formula, symmetry, functional, remark, result
MgRh2(TaO4)2F2, P1, ML-r2SCAN+U, -, estimated band gap 1.59 eV
"amorphous iron-cobalt-boron (59 at.% Fe, 31 at.% Co and 10 at.% B)", -, ML-r2SCAN, a learned potential made the glass, ΔE_form 0.05 eV atom⁻¹
amorphous Si40Al31Y20B9 oxynitride with 49% N, -, ML-r2SCAN+rVV10, a learned potential made the glass, ΔE_form -2.23 eV atom⁻¹
(211) BiCdF5 surface, "Pnma, orthorhombic", ML-r2SCAN+U+rVV10, -, E_surf 0.58 J m-2